Machine-learning estimates, not calculations

Task: estimate the estimated HSE06 result for Nb on Hf's site next to interstitial C in monoclinic HfO2 (P21/c).
Answer: complex binding energy for Fermi level at the host's own trapped hole's level (energy cost of separating the pair) -0.63 eV

Task: estimate the surrogate HSE06 result for substitutional beryllium on the silicon site neighboring substitutional zinc on the silicon site in 3C-carborundum (F-43m) (remark: shallow levels aren't counted).
Answer: (-1/0) level relative to the valence band maximum 0.48 eV

Task: estimate the ML-predicted HSE06 result for substitutional boron neighboring the chlorine interstitial in diamond cubic elemental silicon.
Answer: complex binding energy for EF at midgap (energy cost of separating the pair) 0.77 eV